Estimates, from a fitted model

For each compound: ML-estimated fundamental band gap [eV]; ML-estimated thermal conductivity [W/(m K)]; ML-estimated static permittivity; ML-estimated indentation hardness [GPa]
GdY15S24 | 2.65, 1.85, 16.3, 3.38
K2LiBP2 | 2.41, 2.20, 9.7, 2.03
CsCd4Al5Se12 | 2.73, 0.90, 9.1, 2.19
MgCuTeF | 2.17, 1.72, 12.9, 2.40
NaLi6S4 | 3.94, 4.48, 8.4, 1.99
cubic Ta0.25Sb0.75O2F (Pm-3m, No. 221) | 3.92, 4.17, 13.9, 6.0
GaTe0.85S0.15 | 1.62, 3.01, 11.3, 0.94
Cs1.99Na0.01Bi3 | 0.23, 0.55, 15.5, 0.94
Na0.4K0.6F | 10.51, 4.13, 5.8, 0.467
monoclinic Ba2NaAg3S5 (C2/m, No. 12) | 1.31, 0.52, 16.0, 1.31
hexagonal LaMg2.1Zn0.9P3 (P63/mmc, No. 194) | 0.90, 2.32, 21.4, 4.15
AgBO2 | 3.00, 2.89, 7.5, 4.35
Ni3H2S2O10 | 4.43, 4.21, 6.6, 5.1
Pb0.02Ca0.98Sb2F12 | 6.38, 1.52, 5.1, 1.66
Na2Ce(PO4)2 | 2.59, 2.91, 9.0, 4.98
AgLa2SbSe5 | 1.28, 0.59, 33.0, 1.91
K0.6Cs0.4SrPS4 | 3.81, 0.96, 9.1, 1.58
CsYbMgO3 | 3.85, 2.67, 14.1, 6.6
CdCuSeF | 1.85, 1.31, 20.1, 1.46
Fe5Cl12 | 3.03, 2.40, 5.9, 1.26
PrIn3P4 | 1.02, 3.55, 19.4, 4.72
Nd0.3La1.7CdWO6 | 1.56, 1.93, 21.3, 7.4
K0.98Rb0.02Cl | 8.37, 4.89, 4.75, 0.092
Y2ZnS4 | 2.78, 3.11, 11.6, 3.53
Ba4InAgSe5.1S0.9 | 2.32, 0.53, 12.9, 2.14
IrAsO4 | 1.99, 14.8, 9.0, 11.2
Li2CaTe2O8 | 4.06, 2.39, 12.9, 5.3
cubic IrMo2O8 (P213, No. 198) | 1.55, 3.41, 9.3, 5.4
NSi | 3.77, 101, 7.2, 14.8
CaS2O6F2 | 8.26, 1.60, 5.3, 2.10
NaRhS2 | 1.21, 4.71, 11.8, 3.16
CaScBrO2 | 5.28, 4.00, 13.0, 3.83